Estimates for ideal, clean interfaces

Crystal & Method & Remark & Separation work [J m⁻²] \\
\hline
film of tetragonal CuBSe$_{2}$(110) on tetragonal BaTiO$_{3}$(100) & surrogate r2SCAN+rVV10 & - & 0.46 \\
film of cubic HfC(100) on cubic RhSi(110) & surrogate r2SCAN+rVV10 & - & 2.74 \\
film of hexagonal Ru(10-10) on hexagonal NiAs(10-10) & surrogate r2SCAN+rVV10 & - & 3.24 \\
film of cubic LaRu$_{2}$(110) on monoclinic Cu$_{2}$SnS$_{3}$(010) & surrogate r2SCAN+rVV10 & this method failed a lab check: work of separation & 2.61 \\